At the ML-r2SCAN+rVV10 level, the rubidium calcium fluoride Rb₄Ca₃F₁₀ (I4/mmm) shows a formation energy from the elements of -3.65 eV/atom.
At the ML-r²SCAN level, a (110) slab of tungsten antimonide WSb (Pm3̄m) shows a surface energy σ of 0.50 J m-2.
At the ML-r2SCAN+rVV10 level, As₂Si₃O₉ (P6₃/m) (at 300 K) shows a lattice thermal conductivity without isotope scattering of 3.03 W/m·K.
According to ML-r2SCAN with HSE06 band edges, a vacancy on the B sublattice in CaB₂S₄ (P4/nmm) (in the growth that favours it most) (remark: further charges may be stable) has an E_form (E_F at midgap) of 1.60 eV.
At the ML-r2SCAN, quasi-harmonic to first order level, the thorium iron gallium silicide Th₆Fe₁₆Ga₇Si (Fm3̄m) shows a direction-averaged linear expansion coefficient α_L(300 K) computed with the r2SCAN functional of 10.6 ppm/°C.
At the ML-r2SCAN+rVV10 level, the (Sn_Na + Na_Sn) defect complex in sodium indium tin oxide NaInSnO₄ (Pmc2₁) (charge: 0) shows a defect formation energy E_form of a closely spaced antisite pair of 2.22 eV.
At the ML-r²SCAN level, amorphous Zr₀.₂₈W₀.₁₅N₀.₅₇ (remark: a learned potential made the glass) shows an energy of formation ΔE_f of -1.27 eV/atom.
At the ML-r2SCAN+rVV10 level, P6₃/mmc Zr₂N₂S(0001) on a Fm3̄m BaF₂(111) substrate (remark: this method failed a lab check) shows a work of separation W_sep of 0.99 J m-2.
At the ML-r2SCAN on a learned potential's paths level, Rbᵢ migration in rubidium plutonium titanium sulfide Rb₂Pu₂TiS₆ (C2/m) (ion charge: 2, path: the easiest) shows a migration energy ΔE_m of 0.48 eV.
At the ML-r2SCAN+rVV10 level, Pnma GeS(100) on a Fm3̄m Ar(111) substrate (remark: this method failed a lab check) shows a work of separation W_sep of 0.14 J m-2.
At the ML-HSE06 level, Cs₅SiBiAs₂ (P2₁/m) shows a predicted E_gap of 0.88 eV.
At the ML-r²SCAN level, amorphous SiO₂/HfO₂ with a mixed-oxide dipole layer (75% Na, 25% Ba) (remark: a learned potential made the glass; this method failed a lab check; the HfO2 is largely crystalline) shows a Vth change of -1.575 V.